Surrogate-model predictions

1. film of fcc Au(111) on cubic NaBr(100): surrogate r2SCAN+rVV10 (remark: this method failed a lab check: work of separation) work of separation 0.44 J m-2
2. film of orthorhombic FeSe2(010) on orthorhombic LaYO3(001): surrogate r2SCAN+rVV10 work of separation 0.87 J m-2
3. P4/mmm CoPt(100) on R-3m NaTlO2(10-14): surrogate r2SCAN+rVV10 (remark: this method failed a lab check: work of separation) work of separation 2.1 J m-2
4. Fm-3m Cs2TeBr6(111) on R-3m Bi2Te3(0001): surrogate r2SCAN+rVV10 work of separation 0.21 J m-2
5. film of orthorhombic ZrPtGe(100) on tetragonal Cu2WS4(001): surrogate r2SCAN+rVV10 (remark: this method failed a lab check: work of separation) work of separation 2.09 J m-2
6. film of cubic TmAu(110) on cubic Pd3Sn(110): surrogate r2SCAN+rVV10 work of separation 3.32 J m-2
7. film of orthorhombic ScGe(010) on C49 ZrSi2(021): surrogate r2SCAN+rVV10 work of separation 1.97 J m-2
8. film of tetragonal BaO2(001) on hexagonal SrAgP(0001): surrogate r2SCAN+rVV10 work of separation 0.81 J m-2
9. film of hexagonal LaCu2(0001) on hexagonal AuSn(10-10): surrogate r2SCAN+rVV10 work of separation 2 J m-2
10. Ca(001) on NbC(110) (rock salt structure): surrogate r2SCAN+rVV10 (remark: this method has passed no lab check, and failed one on pairs that react) work of separation 2.83 J m-2
11. Fm-3m Ca(110) on Fm-3m Li2Te(111): surrogate r2SCAN+rVV10 (remark: this method failed a lab check: work of separation) work of separation 0.61 J m-2
12. Pm-3m BaMoO3(110) on P2/c GdTaO4(001): surrogate r2SCAN+rVV10 (remark: this method failed a lab check: work of separation) work of separation 1.68 J m-2
13. Fddd TiSi2(001) on P63/mmc Tm(0001): surrogate r2SCAN+rVV10 work of separation 3.17 J m-2
14. film of cubic Ba2MgWO6(100) on perovskite PrScO3(101): surrogate r2SCAN+rVV10 work of separation 2.38 J m-2
15. film of monoclinic CuAl(10-1) on α-Ta(110): surrogate r2SCAN+rVV10 work of separation 3.55 J m-2
16. CuPd(110)/N-terminated tungsten carbide-type TaN(10−12) interface: surrogate r2SCAN+rVV10 (remark: this method has passed no lab check, and failed one on pairs that react) work of separation 2.14 J m-2
17. film of cubic YB6(110) on rhombohedral BaTiF6(01-12): surrogate r2SCAN+rVV10 (remark: this method failed a lab check: work of separation) work of separation 1.11 J m-2
18. film of hexagonal Hf5Ge3(10-11) on cubic Li2Te(111): surrogate r2SCAN+rVV10 (remark: this method failed a lab check: work of separation) work of separation 1.02 J m-2
19. P6/mmm ScB2(10-11) on F-43m GaN(110): surrogate r2SCAN+rVV10 (remark: this method failed a lab check: work of separation) work of separation 2.82 J m-2
20. K(110)/CaTiO3(001) interface: surrogate r2SCAN+rVV10 (remark: this method failed a lab check: a work of adhesion's change between two substrates) work of separation 0.65 J m-2
21. film of α-CdP2(110) on rhombohedral CdCN2(11-20): surrogate r2SCAN+rVV10 work of separation 0.96 J m-2
22. film of cubic Laves phase YPt2(110) on monoclinic PbTi3O7(100): surrogate r2SCAN+rVV10 (remark: this method failed a lab check: work of separation) work of separation 1.77 J m-2
23. film of hcp Lu(10-10) on orthorhombic Hf3AlN(001): surrogate r2SCAN+rVV10 work of separation 3.09 J m-2
24. film of tetragonal MoSi2(001) on tetragonal Ti4O5(100): surrogate r2SCAN+rVV10 work of separation 2.7 J m-2